# Properties predicted by machine learning for real and hypothetical materials

| formula | symmetry | method | result |
|---|---|---|---|
| YPd3/Si(110) interface, with segregated Se | - | ML-DFT (r2SCAN) | interface energy E_int -0.07 J/m^2 |
| Ta4Sr4O11 (111) | P4/mmm | ML-DFT (r2SCAN) | surface energy per unit area 1.26 J/m^2 |